Properties predicted by machine learning for possibly hypothetical materials (not first-principles results).

formula & symmetry & system & theory & remark & result \\
\hline
rutile-structured RuO$_2$(101)/CuZn(110) interface & - & - & ML-r2SCAN+rVV10 & this method failed a lab check & work of adhesion (capped at twice the metal surface energy) 2.00 J m-2 \\
tetragonal Na$_4$CdOF$_4$ & No. 84 & - & ML-r2SCAN meta-GGA & - & in-plane (ab) hole effective mass 5.1 m₀ \\
monoclinic C$_7$H$_{12}$Cl$_2$O$_6$ & No. 4 & - & ML-r2SCAN+rVV10 shifted to the HSE06 gap & - & long-wavelength birefringence 0.061 \\
monoclinic Al$_2$AgGa$_3$ & No. 8 & - & ML-r2SCAN meta-GGA & - & ε″ (interband, 1.25 eV) 57.2 \\
tetragonal Ba$_2$SrZn$_2$ & No. 127 & - & ML-r2SCAN meta-GGA & - & hydrostatic bulk modulus 18 GPa \\
cubic Zn$_4$B$_6$O$_{12}$S & No. 217 & - & ML-r2SCAN meta-GGA & - & frequency of the highest polar LO mode 1141 cm⁻¹ \\
Zr4Al3Ge & Pmm2 & - & ML-r2SCAN meta-GGA & - & Young's modulus E 178 GPa \\
monoclinic CsBaCdCl$_5$ & No. 15 & - & ML-r2SCAN with spin–orbit coupling & - & SOC-corrected r2SCAN band gap 4.63 eV \\
SrAc2S4 & I-42d & - & ML-r2SCAN+rVV10 & - & elastic constant C$_{13}$ 35 GPa \\
orthorhombic LiNi$_5$ & No. 65 & - & ML-r2SCAN meta-GGA & - & elastic constant C$_{44}$ 114.6 GPa \\
monoclinic InTaNi$_{14}$ & No. 8 & - & ML-r2SCAN meta-GGA & - & product of electrical resistivity ρ and carrier mean free path λ 14.7 ×10⁻¹⁶ Ω m² \\
monoclinic NaSbO$_3$·H$_2$O & No. 12 & - & ML-r2SCAN+rVV10 & - & rate of change of the band gap with pressure 61 meV/GPa \\
Al1 P2 Sn1 & P$\bar{4}$m2 & tin-site antimony (SbSn) & ML-HSE06 hybrid DFT & further charges may be stable & E$_{CBM}$ - E(0/-) 0.12 eV \\
tetragonal Ti$_2$RuC$_2$ & No. 139 & - & ML-r2SCAN meta-GGA & - & R at λ = 633 nm 50.4 % \\
Mg2 Na1 S4 Y1 & P$\bar{3}$m1 & - & ML-r2SCAN shifted to the HSE06 gap & - & n$_o$(589 nm) 2.23 \\
trigonal KAl$_3$Zn$_3$Se$_8$ & No. 157 & - & ML-r2SCAN meta-GGA & - & estimated minimum direct band gap 1.75 eV \\